Formula	Space group	Functional	Remark	Result
a-Dy0.7Ti0.3ON0.43 on top of GaN	-	ML-r²SCAN with hybrid band edges	a learned potential made the glass; this method failed a lab check; 4f levels left out	conduction band offset (insulator relative to the semiconductor) 0.93 eV
Mg₂₀.₂Si₁₇.₈Al₂.₄O₅₉.₅ glass	-	ML-r²SCAN with HSE06's shift	a learned potential made the glass; this method failed a lab check	predicted optical gap E_opt from Tauc extrapolation 5.75 eV
Na2Mg6(CO3)7	P-3c1, #165	ML-hybrid DFT (HSE06)	-	predicted band gap 6.93 eV
Ga2RhCuSb2(102) surface	I-42d, #122	ML-r²SCAN+rVV10	-	surface energy γ 1.01 J m-2
tetragonal Cu2CdSnS4 (001)/orthorhombic CaSnO3 (010) junction, coincidence cell 3	-	ML-r²SCAN+rVV10 with HSE06 band edges	-	valence band offset E_v(film) − E_v(substrate) 1.60 eV
AlGaN2 (0001) contacted by RhTe2	-	ML-r²SCAN with HSE06 band edges	this method failed a lab check	n-type barrier height 1.23 eV
melt-quenched amorphous (Ta2O5)0.512(SiO2)0.24(Bi2O3)0.088(GeO2)0.16	-	ML-r²SCAN+rVV10	a learned potential made the glass	modulus of elasticity 79 GPa
monolayer Sb2Te3 on Ru(0001)	-	ML-r²SCAN+rVV10 with HSE06 band edges	this method failed a lab check	n-type barrier height -0.26 eV